These calculated values have been blurred a little, so none is exact

Q: What does approximate HSE06 give for B on the Mg site next to a missing Mg atom in rock-salt MgO?
A: The (+2/+1) level measured from the valence band maximum is 0.15 eV.

Q: What does approximate HSE06 give for one W atom in place of a host Hf atom and the Mg_Hf substitutional defect on neighbouring sites in monoclinic HfO2 (remark: the host may rearrange around Mg_Hf–W_Hf(+2))?
A: The binding energy associated with Mg_Hf(0) + W_Hf(+2) → Mg_Hf–W_Hf(+2) is 0.63 eV.

Q: What does approximate HSE06 give for the nearest-neighbour configuration of interstitial H and Sn substituting for Si in α-quartz SiO2?
A: The CBM-referenced depth of ε(+1/0) is 3.93 eV.

Q: What does approximate HSE06 give for C on O's site next to Y on Zr's site in monoclinic ZrO2?
A: The defect-pair binding energy for C_O(-2) + Y_Zr(-1) → C_O–Y_Zr(-3) is -0.4 eV.

Task: estimate the approximate HSE06 result for the N_P-Zn_In pair in zinc-blende InP.
Answer: binding energy (Fermi level at the valence band's top) -0.14 eV

Task: estimate the approximate HSE06 result for one Be atom in place of a host Ga atom next to Ca occupying one Ga site in wurtzite GaN (space group P63mc).
Answer: energy lowering upon pairing, Be_Ga(-1) + Ca_Ga(-1) → Be_Ga–Ca_Ga(-2) -0.06 eV

Q: What does approximate HSE06 give for substitutional In on the Ga site paired with N substituting for O at nearest-neighbour distance in beta-Ga2O3 (space group C2/m)?
A: The stabilization energy of the pair in In_Ga(0) + N_O(-1) → In_Ga–N_O(-1) is 0.14 eV.

Task: estimate the approximate HSE06 result for O on the N sublattice next to C occupying one N site in cubic BN.
Answer: distance of the +1/0 level below the conduction band 5.3 eV

Q: What does approximate HSE06 give for a Si_Ga substitution next to the phosphorus vacancy in zinc-blende GaP (space group F-43m) (remark: Si_Ga–v_P can rearrange into a lower defect)?
A: The E_C − ε(+2/0) is 1.68 eV.

Q: What does approximate r2SCAN give for H_i with charge +1 in ZrSiO4 (zircon-type)?
A: The migration barrier (along [0 0 1]) is 0.84 eV.

Q: What does approximate r2SCAN give for Ru interstitial in charge state +2 in Y2O3 (bixbyite) (remark: At the highest saddle the closed shell isn't the lowest electronic state; If the spin changes on the way, to 2 unpaired electrons, the barrier in r2SCAN could be as low as 3.00 eV; If the spin changes on the way, to 2 unpaired electrons, the barrier in HSE06 could be as low as 3.08 eV; If the spin changes on the way, to 4 unpaired electrons, the barrier in r2SCAN in the smaller cell could be as low as 3.35 eV)?
A: The migration barrier (in all three dimensions) is 3.46 eV.

Task: estimate the approximate HSE06 result for Cl on O's site next to Si on Al's site in alpha-Al2O3.
Answer: energy gain upon Cl_O(+1) + Si_Al(-1) → Cl_O–Si_Al(0) 1.75 eV

Task: estimate the approximate HSE06 result for the C_S-Re_Mo pair in 2H-MoS2 (space group P63/mmc) (remark: the donor level of Re_Mo is probably too deep).
Answer: binding energy of the neutral pair 1.05 eV

Q: What does approximate HSE06 give for the As_Si-S_Si pair in silicon?
A: The binding energy with the Fermi level at mid-gap is 0.9 eV.

Task: estimate the approximate HSE06 result for a complex of Si on the C sublattice and Sc at a site normally held by Si at nearest-neighbour separation in 4H-SiC (space group P63mc) (remark: Sc_Si–Si_C(+4) may not be converged).
Answer: binding energy (positive if they attract) (Sc_Si(0) + Si_C(+1) + 3 h⁺ → Sc_Si–Si_C(+4)) 3.15 eV

Q: What does approximate HSE06 give for a complex of a zirconium vacancy and interstitial hydrogen in Hf0.5Zr0.5O2 in hafnia's polar orthorhombic form, with Hf and Zr in alternate (001) planes (remark: the host may rearrange around v_Zr–H_i(0); v_Zr(0) can rearrange into a lower defect; the host may rearrange around v_Zr(0); v_Zr can rearrange into a lower defect)?
A: The neutral complex dissociation energy is 5.32 eV.

Q: What does approximate HSE06 give for Al on Ga's site next to N on O's site in InGaZnO4 (space group P2/m) (an ordered alloy) (remark: Al_Ga–N_O(+4) has rearranged away from the named sites; Al_Ga–N_O(+4) may not be converged)?
A: The ε(+4/+2) referenced to the valence band edge is 1.5 eV.